Machine-learning estimates, not calculations

1. R-3m RbSmSe₂ (10-14) with a Pbcn FeAl₃Si₂ (110) overlayer: surrogate r2SCAN+rVV10 (remark: this method failed a lab check: work of separation) work of interfacial separation 0.93 J m-2
2. P6₃/mmc V₂AlC (10-10) with a P6₃/mmc Zr (10-11) overlayer: surrogate r2SCAN+rVV10 work of interfacial separation 3.04 J m-2
3. Pbcn V₂C (111) with an Immm V₃B₄ (001) overlayer: surrogate r2SCAN+rVV10 work of interfacial separation 5.02 J m-2
4. Rh (001)/Mo₂N (100) (anti-anatase type) interface: surrogate r2SCAN+rVV10 (remark: this method has passed no lab check, and failed one on pairs that react) work of separation (WoS) 4.34 J m-2
5. Fm-3m PbS(100) on Fd-3m CoAl2O4(100): surrogate r2SCAN+rVV10 work of interfacial separation 1.37 J m-2
6. Cmcm TiSi2(010) on Pbcn Mo2C(111): surrogate r2SCAN+rVV10 work of interfacial separation 4.32 J m-2
7. I4/mmm TiGa3(101) on Immm Sr2PdO3(001): surrogate r2SCAN+rVV10 (remark: this method failed a lab check: work of separation) work of interfacial separation 0.95 J m-2
8. P6₃/mmc Pr (0001) with an I4₁/amd Sn (110) overlayer: surrogate r2SCAN+rVV10 work of interfacial separation 2.26 J m-2
9. P63/mmc BN(0001) on Pm-3m UO3(110): surrogate r2SCAN+rVV10 work of interfacial separation 0.29 J m-2
10. Al (001)/WSi-ended W₅Si₃ (110) (W5Si3 type) interface: surrogate r2SCAN+rVV10 (remark: this method has passed no lab check, and failed one on pairs that react) work of separation (WoS) 3.68 J m-2
11. Pd (001)/CaWO₄ (001) (scheelite type) interface: surrogate r2SCAN+rVV10 (remark: this method failed a lab check: a work of adhesion's change between two substrates) work of separation (WoS) 0.75 J m-2
12. R-3m LaCuO₂ (11-20) with a P-3m1 Sc₂C (10-10) overlayer: surrogate r2SCAN+rVV10 (remark: this method failed a lab check: work of separation) work of interfacial separation 1.61 J m-2
13. P6₃/mmc LiO (10-12) with a P-3m1 PtSe₂ (0001) overlayer: surrogate r2SCAN+rVV10 (remark: this method failed a lab check: work of separation) work of interfacial separation 0.4 J m-2
14. Pa-3 PdSb₂ (110) with an Im-3m W (110) overlayer: surrogate r2SCAN+rVV10 work of interfacial separation 3.48 J m-2
15. P4/mmm NbRu (101) with an I4/mcm Hf₂Si (101) overlayer: surrogate r2SCAN+rVV10 work of interfacial separation 4.28 J m-2
16. P2/c LuTaO₄ (010) with a R-3m B₆P (10-11) overlayer: surrogate r2SCAN+rVV10 work of interfacial separation 2 J m-2